Estimates, from a fitted model

For each compound: ML-estimated band gap [eV]; ML-estimated highest zone-center phonon frequency [wavenumbers]; ML-estimated bulk modulus B [GPa]
Tl9Ga2Sb6I33 1.93 174 15
Mo12Pt20Br4O63 1.35 849 110
Si0.95N0.05 (Fd-3m, #227) 0.80 622 100
CsGeI2.92Mg0.08 1.63 183 14
ZnAg2Cl4 4.00 280 21
Cd2.91Te2Ni0.09MoO10 3.71 852 55
Y4GaAsS9 2.23 411 67
Hg5GaAl0.92In0.08Te8 0.76 303 35
Na3Mn(BO2)5 3.84 1413 63
BAsSe4 1.70 617 18
Ce2ZrO5 2.71 617 130
Eu3La2Tl12I18Cl6 2.26 177 18
InAs0.33P0.67 1.06 320 65
K2Co2S3O12 3.99 1223 41
YSiS3 2.95 572 44
Ba6Ga2SnO11 3.74 691 90